Estimates for ideal, clean interfaces

Zr₉S₂(001) on cubic TaN(100) | surrogate r²SCAN+rVV10 | W_sep: 3.18 J/m2
film of CuPd(110) on Ta-terminated ε-TaN-type TaN(0001) | surrogate r²SCAN+rVV10 (remark: this method has passed no lab check, and failed one on pairs that react) | W_sep: 5.16 J/m2
HfSi(110) on polar orthorhombic ZrO₂(100) | surrogate r²SCAN+rVV10 (remark: this method failed a lab check: work of separation) | W_sep: 1.54 J/m2
Nb₃Ge(111) on Zr₂N₂S(0001) | surrogate r²SCAN+rVV10 (remark: this method failed a lab check: work of separation) | W_sep: 2.69 J/m2
Pm-3m HoTl(110) on Pmmn CuTe(001) | surrogate r²SCAN+rVV10 | W_sep: 1.21 J/m2
film of Au(111) on IrSi(011) | surrogate r²SCAN+rVV10 (remark: this method has passed no lab check, and failed one on pairs that react) | W_sep: 2.36 J/m2
Ta₃Al₂C(110) on V₃Sb(110) | surrogate r²SCAN+rVV10 | W_sep: 5.61 J/m2
C2/m Ni3Sn4(100) on Pm-3m VIr3(100) | surrogate r²SCAN+rVV10 | W_sep: 4.14 J/m2